Surrogate-model predictions (not simulated directly):

When a single Sn ↔ W site swap in W5Sn3 in I4/mcm, no. 140 (charge: 0) is calculated with ML-r2SCAN meta-GGA, the energy to exchange two nearby atoms is 1.39 eV.
We ran ML-r2SCAN meta-GGA on a single P ↔ Ge site swap in CrGePO in P4/nmm, no. 129 (charge: 0) and found that its energy to exchange two nearby atoms is 0.84 eV.